Machine-learning estimates, not calculations

ML-predicted r2SCAN+rVV10 predicts that the RuAl(110)–FeSi-type RhSi(110) interface (remark: this method has passed no lab check, and failed one on pairs that react) has a reversible work per unit area to separate the interface into two free surfaces of 3.59 J/m².
ML-predicted r2SCAN+rVV10 predicts that CuAu(101) on Si2N2O(010) (sinoite structure) (remark: this method failed its lab check) has a reversible work per unit area to separate the interface into two free surfaces of 1.4 J/m².
ML-predicted r2SCAN+rVV10 predicts that Bi(0001)/Sn(110) has a work per unit area to separate the interface into two free surfaces of 0.59 J/m².
ML-predicted r2SCAN+rVV10 gives In(101) on GaN(10−10) (wurtzite structure) (remark: this method failed its lab check) a reversible work per unit area to separate the interface into two free surfaces of 1.28 J/m².
ML-predicted r2SCAN+rVV10 gives ScTe(10-10)/Bi2Se3(0001) (remark: this method failed a lab check: work of separation) a work per unit area to separate the interface into two free surfaces of 0.29 J/m².
ML-predicted r2SCAN+rVV10 predicts that InGaP2(001) [zincblende (100)]/BaH2(100) has a work per unit area to separate the interface into two free surfaces of 1.42 J/m².
ML-predicted r2SCAN+rVV10 predicts that Ra(110)/YF3(010) (remark: this method failed a lab check: work of separation) has a work per unit area to separate the interface into two free surfaces of 0.47 J/m².
ML-predicted r2SCAN+rVV10 gives Hf2Si(101)/CrSi2(10-10) (remark: this method failed a lab check: work of separation) a work per unit area to separate the interface into two free surfaces of 4.52 J/m².
ML-predicted r2SCAN+rVV10 predicts that WC(10-10)/Ti3Al(10-10) has a work per unit area to separate the interface into two free surfaces of 5.21 J/m².
ML-predicted r2SCAN+rVV10 gives the Al(111)–fluorite-type PbF2(110) interface (remark: this method failed a lab check: a work of adhesion's change between two substrates) a reversible work per unit area to separate the interface into two free surfaces of 0.76 J/m².
ML-predicted r2SCAN+rVV10 gives Pt2Si(100)/YPt3(110) a work per unit area to separate the interface into two free surfaces of 4.38 J/m².
ML-predicted r2SCAN+rVV10 gives Re(10-10)/Ru(0001) a work per unit area to separate the interface into two free surfaces of 5.46 J/m².
ML-predicted r2SCAN+rVV10 predicts that Ti3AlC2(0001)/TaAs(103) has a work per unit area to separate the interface into two free surfaces of 3.71 J/m².
ML-predicted r2SCAN+rVV10 gives Fd-3m ZrW2(110) on Pm-3m LaMg(110) a work per unit area to separate the interface into two free surfaces of 3.13 J/m².
ML-predicted r2SCAN+rVV10 predicts that HoHg(110)/CaAg(111) has a work per unit area to separate the interface into two free surfaces of 1.66 J/m².
ML-predicted r2SCAN+rVV10 gives Li2CeP2(0001)/RuGa2(010) a work per unit area to separate the interface into two free surfaces of 1.39 J/m².
ML-predicted r2SCAN+rVV10 predicts that InF3(0001)/Cr2O3(0001) has a work per unit area to separate the interface into two free surfaces of 1.41 J/m².
ML-predicted r2SCAN+rVV10 gives NiSi3P4(100)/YCuS2(001) a work per unit area to separate the interface into two free surfaces of 0.49 J/m².
ML-predicted r2SCAN+rVV10 gives Ni2B(110)/CaBr2(100) (remark: this method failed a lab check: work of separation) a work per unit area to separate the interface into two free surfaces of 0.84 J/m².
ML-predicted r2SCAN+rVV10 gives BaNb4O6(001)/ScVO4(110) (remark: this method failed a lab check: work of separation) a work per unit area to separate the interface into two free surfaces of 1.14 J/m².
ML-predicted r2SCAN+rVV10 gives the Pd(001)–Al-terminated 312 MAX-type Ti3AlC2(0001) interface (remark: this method has passed no lab check, and failed one on pairs that react) a reversible work per unit area to separate the interface into two free surfaces of 5.06 J/m².
ML-predicted r2SCAN+rVV10 gives Li(110)/TiB2(10-11) a work per unit area to separate the interface into two free surfaces of 2.26 J/m².
ML-predicted r2SCAN+rVV10 predicts that P42/mnm MoO2(001) on P6/mmm YSi2(10-10) has a work per unit area to separate the interface into two free surfaces of 1.32 J/m².
ML-predicted r2SCAN+rVV10 gives Lu(0001)/Mo3B2(110) a work per unit area to separate the interface into two free surfaces of 4.55 J/m².
ML-predicted r2SCAN+rVV10 predicts that RbAlF4(100)/BaMg2Bi2(10-11) has a work per unit area to separate the interface into two free surfaces of 0.5 J/m².
ML-predicted r2SCAN+rVV10 predicts that AlGaAs2(100) [zincblende (110)]/BiOCl(001) has a work per unit area to separate the interface into two free surfaces of 0.34 J/m².
ML-predicted r2SCAN+rVV10 predicts that Au(100)/NaHoS2(10-11) (remark: this method failed a lab check: work of separation) has a work per unit area to separate the interface into two free surfaces of 0.93 J/m².
ML-predicted r2SCAN+rVV10 predicts that Tc(10-10)/Sr3Sn2O7(100) (remark: this method failed a lab check: work of separation) has a work per unit area to separate the interface into two free surfaces of 1.3 J/m².
ML-predicted r2SCAN+rVV10 gives Sr4P2O(001)/LiCl(100) a work per unit area to separate the interface into two free surfaces of 0.46 J/m².
ML-predicted r2SCAN+rVV10 predicts that ScSe(100)/NaBr(100) (remark: this method failed a lab check: work of separation) has a work per unit area to separate the interface into two free surfaces of 0.21 J/m².
ML-predicted r2SCAN+rVV10 predicts that the Be(0001)–MnP-type NiGe(111) interface (remark: this method has passed no lab check, and failed one on pairs that react) has a reversible work per unit area to separate the interface into two free surfaces of 2.3 J/m².
ML-predicted r2SCAN+rVV10 predicts that TiSi2(111) (Fddd)/CaTi2O4(001) has a work per unit area to separate the interface into two free surfaces of 1.46 J/m².